Estimates, from a fitted model

For each compound: ML-estimated band gap [eV]; ML-estimated melting temperature T_m [kelvin]
Ca0.2Mn0.8GeN2 | 2.62 1600
CsSrPS4 | 3.92 1200
GeFeBO4 | 2.82 1300
Ca2YTa7Sn3O24 | 3.50 1700
Mg4HgTe3Se2 | 1.84 1300
Sr2Mg0.98Cd0.02MoO6 | 2.66 2100
MoS1.45Se0.55 | 1.80 1500
P63mc Zn0.98Co0.02S | 3.64 1900
Cccm Pb0.9In0.1Al2S4 | 2.72 1300
SiTiNiO5 | 2.97 1700
SrGaTa0.9Sb0.1O5 | 4.22 1800
Na2Tl3Sb3S7 | 1.78 750
La4ZnCr2Se10 | 1.01 1600
FeAsSe3 | 0.78 870
CsTbGeS4 | 3.22 1300
P-3m1 K3Sb2Cl9 | 2.84 740
CdTePb2O6 | 2.91 1300
Cs4PbSe3 | 2.32 950
K0.08Cs3.92BiAs3Se7 | 1.11 870
In1.76Ga0.24HgSe4 | 1.46 1100
CoH2NF2 | 3.50 670
Rh2S5Sn | 1.01 1400
EuSiHgTe4 | 1.36 990
Mo0.97W0.03Se2 | 1.45 1500